Machine-learning estimates, not calculations

{"formula": "alpha-Al2O3", "sg": "R-3c", "case": "Mo on Al's site next to Sr on Al's site", "xc": "estimated hybrid DFT (HSE06)", "binding energy (positive if they attract) (Mo_Al(+3) + Sr_Al(0) → Mo_Al–Sr_Al(+3)) [eV]": 0.5}
{"formula": "HfO2", "sg": "Pca21", "case": "Co migration by the interstitial mechanism, polar orthorhombic, charge +2", "xc": "ML-DFT (r2SCAN)", "migration barrier [eV]": 2.74}
{"formula": "4H-SiC", "sg": "P63mc", "case": "W on Si's site next to a vacancy of C", "xc": "ML-estimated hybrid DFT (HSE06)", "binding energy (positive if they attract) (W_Si(0) + v_C(-1) → W_Si–v_C(-1)) [eV]": 3.8}